{"formula": "BaTlTe2", "sg": "P4/nmm", "xc": "ML-HSE06", "estimated bandgap [eV]": 0.00}
{"formula": "monolayer BiOCl on CoSi2(110)", "xc": "ML-r²SCAN+rVV10", "ideal work of separation (unrelaxed) [J m⁻²]": 0.27}
{"formula": "Bi4TeS5", "sg": "Cm", "xc": "ML-HSE06", "estimated bandgap [eV]": 1.13}
{"formula": "TaB2(0001) [P6/mmm] on a LaCuO2(01-12) [R-3m] substrate", "xc": "ML-r²SCAN+rVV10 with HSE06 band edges", "remark": "this method failed a lab check", "Schottky barrier Φ_n [eV]": 1.36}
{"formula": "VSi2–ZnO(0001) interface", "xc": "ML-r²SCAN with HSE06 band edges", "remark": "this method failed a lab check", "Schottky barrier Φ_n [eV]": -0.68}
{"formula": "Ti3O(0001) [P-31c] on top of AlTaO4(010) [Pbcn]", "xc": "ML-r²SCAN+rVV10", "remark": "this method failed a lab check", "work of separation (WoS) [J m⁻²]": 2.69}
{"formula": "MnCr2O4", "sg": "P-1", "case": "interstitial O", "xc": "ML-HSE06", "remark": "further charges may be stable", "trap level E_t − E_v (0/−1) [eV]": 1.68}
{"formula": "a-Si0.76La0.24O0.752N0.752", "xc": "ML-r²SCAN+rVV10", "remark": "a learned potential made the glass", "energy of formation from the elements [eV per atom]": -2.18}
{"formula": "Fe(110) bonded to zinc blende-structured BN(110)", "xc": "ML-r²SCAN+rVV10", "remark": "this method failed a lab check", "interfacial cleavage energy [J m⁻²]": 2.53}
{"formula": "CoScSi3", "sg": "C2/m", "xc": "ML-r²SCAN", "bulk modulus B [GPa]": 138}
{"formula": "Co2ReW", "sg": "Pmm2", "case": "neutral Re monovacancy, Re-rich", "xc": "ML-r²SCAN", "formation enthalpy [eV]": 2.63}
{"formula": "VIn2Cd4Li5S12", "sg": "P-4", "xc": "ML-r²SCANh", "remark": "without LO-TO splitting", "highest Γ-point phonon frequency [1/cm]": 418}
{"formula": "NiAl2Zr8MgC4", "sg": "Pmma", "xc": "ML-r²SCAN", "plasma frequency [eV]": 2.46}
{"formula": "ScAs on diamond(110)", "xc": "ML-r²SCAN with HSE06 band edges", "remark": "this method failed a lab check", "Schottky barrier Φ_n [eV]": 4.17}
{"formula": "SnCrO4", "sg": "Cmmm", "xc": "ML-r²SCAN+U", "formation energy per atom [eV per atom]": -1.96}
{"formula": "MnAlSnRu2Pt", "sg": "Cmmm", "xc": "ML-r²SCAN", "plasma frequency [eV]": 3.61}
{"formula": "(100) BeBiKF6 surface", "sg": "Pbcm", "xc": "ML-r²SCAN", "E_surf [J m⁻²]": 0.31}
{"formula": "Sc5GeSb2", "sg": "Pnma", "xc": "ML-r²SCAN", "plasma frequency [eV]": 1.54}
{"formula": "amorphous 74.1Al2O3·11.1B2O3·14.8SiO2", "xc": "ML-r²SCAN+rVV10", "remark": "a learned potential made the glass", "energy of formation from the elements [eV per atom]": -3.11}
{"formula": "NiP2W7CO29", "sg": "I-42d", "xc": "ML-r²SCAN+U", "remark": "without LO-TO splitting", "highest Γ-point phonon frequency [1/cm]": 1253}
{"formula": "amorphous 35SnO2·36HfO2·29ZrO2", "xc": "ML-r²SCAN+rVV10", "remark": "a learned potential made the glass", "energy of formation from the elements [eV per atom]": -3.00}
{"formula": "Sn3CdCs6Ge2Te6S6", "sg": "P-1", "xc": "ML-r²SCAN", "shear modulus μ [GPa]": 5.4}
{"formula": "(101) FeSc2BaS5 surface", "sg": "I4/mcm", "case": "from the bulk band edges", "xc": "ML-r²SCAN", "ionization potential (IP) [eV]": 4.92}
{"formula": "(001) AlZr3O surface", "sg": "Cmcm", "xc": "ML-LDA", "workfunction [eV]": 3.68}